# Neural-network predictions for real and hypothetical materials (not calculations)

Task: estimate the ML-r2SCAN result for C4H5LiO2 (space group C2/c).
Answer: electronic contribution to the dielectric constant from r2SCAN 2.52

Q: What does ML-r2SCAN give for Li$_{3}$Be$_{2}$ZnAs$_{3}$ (space group P3m1, No. 156)?
A: The electronic contribution to the dielectric constant from r2SCAN is 9.2.

Task: estimate the ML-r2SCAN result for Na3LaSb2Se6 (space group P-1).
Answer: high-frequency dielectric constant ε$_{∞}$ 7.39

Q: What does ML-r2SCAN give for Ag$_{2}$SO$_{4}$ (space group Pnma, No. 62)?
A: The high-frequency dielectric constant ε$_{∞}$ is 3.39.